# Predictions of a model fitted to DFT for possibly hypothetical materials (not first-principles results)

ML-r2SCAN+rVV10 run on Rb3BiBr6 in P-1 finished: hole effective mass mh* = 7.2 m0
ML-r²SCAN run on Hf3O in P6222, (10-13) surface finished: work function Φ = 3.60 eV